Throughout this document, values are a machine-learned model's estimates of what the named functional would produce, not calculations or measurements. Some random noise has been added.

In the ML-estimated hybrid DFT (HSE06) description of a molybdenum dopant on a hafnium site neighboring a missing hafnium atom (MoHf–VHf) in zircon-type HfSiO4, the binding energy Eb (> 0 is attractive) for neutral defects is about 3.3 eV.
Within ML-estimated hybrid DFT (HSE06), the association energy (neutral pair from neutral constituents, energy released on pairing) for the Mn_i–Hf_Sn complex in tetragonal stannous oxide comes to -0.12 eV.
[ML-estimated hybrid DFT (HSE06)] The binding energy for neutral defects (> 0 is attractive) for a vacancy of In next to interstitial O in bixbyite In2O3 (Ia-3) is 2.9 eV.
[ML-estimated hybrid DFT (HSE06)] The binding energy of the complex (positive if bound) for neutral pair from neutral constituents for the S interstitial next to substitutional As on the Te site in CdTe is 0.6 eV.
Going by ML-estimated hybrid DFT (HSE06), the complex binding energy for neutral pair from neutral constituents (positive = bound) for an Al monovacancy neighboring Li incorporated on the Al sublattice (VAl–LiAl) in zincblende aluminum arsenide (F-43m) should be 0.97 eV.
